Formula & Symmetry & System & Method & Remark & Result \\
\hline
junction between InGaAs (56.25% In) and AlGaAs (37.5% Al), coherently strained to (001)-oriented ZnSe0.9375Te0.0625 & - & - & ML-HSE06 + SOC & this method failed a lab check & barrier height for holes going from In0.5625Ga0.4375As to Al0.375Ga0.625As 0.39 eV \\
amorphous B0.6Hf0.4O1.46N0.16/gallium nitride & - & - & ML-r2SCAN with hybrid band edges & a learned potential made the glass; this method failed a lab check & barrier height for electrons going from GaN to B0.6Hf0.4O1.46N0.16 2.86 eV \\
Ba5SiO4Br6 & C2/c & (100) surface, from the bulk band edges & ML-r2SCAN+rVV10 & - & ionisation energy 5.75 eV \\
Rb2BaSnTe4 & P1 & - & ML-r2SCAN+rVV10 & - & estimated bandgap energy 1.45 eV \\
Ag1 Ca2 In1 Te4 & I-42m, #121 & antisite Ca on the Ag sublattice, Δμ at the growth limit of lowest defect ΔHf & ML-r2SCAN+rVV10 with HSE06 band edges & further charges may be stable & defect formation energy E^f for a mid-gap Fermi level 1.04 eV \\
O4 Sb1 Ta1 & Pnna, #52 & neutral vacant Sb site, antimony chemical potential at its upper limit & ML-DFT-r2SCAN & - & formation enthalpy 5.53 eV \\
C34H32Hf2O4 & P2/c, #13 & - & ML-r2SCAN+rVV10 & - & hole effective mass 6.1 m_0 \\
Cu1 Ge7 H7 I1 N1 O2 & P21/c, #14 & - & ML-DFT-HSE06 & - & estimated bandgap energy 2.07 eV \\
Ga-terminated Ti2GaC(0001) with a CuPd(110) overlayer & - & - & ML-r2SCAN+rVV10 & this method failed a lab check & work of separation (WoS) 3.59 J m⁻² \\
Mg24 S4 Si3 Te24 Th1(0001) slab & R3m, #160 & - & ML-RPBE & - & energy of adsorption of CO (GGA-RPBE) -0.59 eV \\
a-MgZrOxNy (Mg:Zr = 60:40, O:N = 88:12) & - & - & an ML model of a learned potential & - & density ρ 4.17 g/cm³ \\
amorphous Sb55Y45 oxynitride with 20% N & - & - & ML-DFT-HSE06 & a learned potential made the glass & estimated band gap Eg including band-tail states 3.19 eV \\
Li3 Ni3 O10 Ru1 V2 & Cmc21, #36 & - & ML-r2SCAN+U and HSE06 & - & ion-clamped dielectric constant 5.39 \\
a-C58Hf7S35 (2.847 g/cc) & - & - & ML-r2SCAN+rVV10 & a learned potential made the glass & elastic modulus 208 GPa \\
ZrRu2 on Ge(111) & - & - & ML-DFT-r2SCAN & - & specific interfacial energy 0.20 J m⁻² \\
Ag & P63/mmc, #194 & Te at infinite dilution & ML-DFT-r2SCAN & - & dissolution energy from the elemental solute 0.21 eV \\